# Values estimated by a neural network for known or invented materials

formula; symmetry; functional; result
YTlSi₂O₈; C2/c, monoclinic; ML-HSE06; estimated band gap 3.17 eV
Ir₈Na₃Cs₂₁O₃₂; Pnma, orthorhombic; ML-r2SCAN; formation energy -1.37 eV/atom